* IrPSb (P2₁2₁2): ML-r2SCAN (remark: without LO-TO splitting) highest zone-center phonon 455 cm⁻¹
* non-crystalline 35.1Ta₂O₅·36.5WO₃·28.4SiO₂: an ML model of a learned potential density 4.99 g/cm³
* AgBaTbTe₃ (Cmcm), (011)-oriented surface: ML-r2SCAN (remark: 4f levels left out) ionization energy 5.08 eV
* MgN₄Nb₂V (P4/mmm): ML-OFR2 estimated band gap 0.00 eV
* Se₂SiSr₄ (P2₁/m): ML-r2SCAN+U+rVV10 estimated band gap 0.17 eV
* Ge₃NiO₂₄Sr₄Te₄ (P312): ML-r2SCAN formation energy -1.87 eV per atom
* a-Ga₄₃Rh₂₉Si₁₂As₁₆: ML-HSE06 (remark: a learned potential made the glass) estimated gap without tail states 2.56 eV
* Ca₄La₂NaPd₃ (P-4m2), (112)-oriented surface: ML-r2SCAN work function 2.79 eV
* non-crystalline 69SiO₂·17.3Al₂O₃·11.9ZnO·1.8La₂O₃: ML-r2SCAN+rVV10 (remark: a learned potential made the glass) formation energy -2.95 eV/atom
* CaIrLaSn (Pnma): ML-r2SCAN phonon-limited resistivity at 300 K 118 μΩ cm
* Al₁₂AuPt₄Ru₉Sn₄ (Cmm2): ML-r2SCAN plasma frequency 3.54 eV
* Ag₃As₂O₈Rh (C2/m), (110)-oriented surface, from the bulk band edges: ML-r2SCAN ionization energy 6.08 eV
* non-crystalline As₄₈Te₃₄Se₁₈: ML-r2SCAN+rVV10 (remark: a learned potential made the glass) density 5.06 g/cm³
* B₂Cr₃Y (P6/mmm): ML-r2SCAN plasma frequency 3.09 eV
* Ga₆Ir₂Rh (P-3m1), neutral Rh vacancy, Rh-rich: ML-r2SCAN formation energy 1.68 eV
* β-Al0.5In0.25Ga1.25O3/β-Al1.25In0.5Ga0.25O3 on β-Al0.25Ga1.75O3(010): an ML model of a dielectric-dependent hybrid with spin–orbit coupling (remark: this method failed a lab check) hole barrier from the first layer into the second 0.24 eV
* SrTiO₃/SrSnO₃ heterojunction (substrate: SrTiO₃(001)): an ML model of a dielectric-dependent hybrid with spin–orbit coupling (remark: this method failed a lab check) electron barrier from the first layer into the second 0.22 eV
* Al₄As₄CdS (Imm2): ML-r2SCAN bulk modulus 72 GPa
* (Mg,Zr)O_x-inserted amorphous SiO₂/HfO₂ at a cation dose of 3.6×10¹⁴ cm⁻² (50% Mg, 50% Zr): ML-r2SCAN (remark: a learned potential made the glass; this method failed a lab check; the HfO2 is largely crystalline) threshold shift -0.186 V
* Ba0.5Sr0.5TiO3/LaScO3 on K0.5Ag0.5NbO3(001): an ML model of a dielectric-dependent hybrid with spin–orbit coupling (remark: this method failed a lab check) hole barrier from the first layer into the second 0.27 eV
* BaF₆InLiZn (F-43m): ML-r2SCAN electronic permittivity 3.02
* Pd (111) coating on KCl (110) (rock salt structure): ML-r2SCAN+rVV10 with HSE06 band edges electron barrier 3.06 eV
* non-crystalline 59.1MgO·13.6Al₂O₃·27.3SiO₂: an ML model of a learned potential density 2.77 g/cm³
* trigonal MgCl₂ (0001)/trigonal BaZnO₂ (10-10) interface: ML-r2SCAN+rVV10 (remark: this method failed a lab check) work of separation 0.26 J/m²
* AsRhSb (P2₁/c), interstitial Cu: ML-DD-RSH-CAM (remark: further charges may be stable) transition level above valence band (+1/0) 0.44 eV
* non-crystalline Ga₃₈Ge₂₂Se₁₉S₂₁: ML-HSE06 (remark: a learned potential made the glass) estimated gap without tail states 2.12 eV
* NaLa2Sb3O11 (Pn-3): ML-r2SCAN formation energy -2.31 eV per atom
* CsIn₂RbTe₄ (Pnn2), substitutional F on the Te site: ML-r2SCAN+rVV10 with HSE06 band edges (remark: further charges may be stable) transition level above valence band (+1/0) 1.22 eV
* amorphous SiO₂/HfO₂ with a mixed-oxide dipole layer (75% In, 25% Y): ML-r2SCAN (remark: a learned potential made the glass; this method failed a lab check; the HfO2 is largely crystalline) threshold shift -0.210 V
* amorphous Ti65Lu13Sr12Zr10 oxide: ML-r2SCAN+rVV10 (remark: a learned potential made the glass) density 4.90 g/cm³
* La6As3P2Se (C2/m): ML-r2SCAN+rVV10 plasma frequency 2.84 eV
* SiGe (3.125% Ge)/Ge heterojunction (substrate: Ge(001)): ML-HSE06 with spin–orbit coupling (remark: this method failed a lab check) electron barrier from the first layer into the second 0.75 eV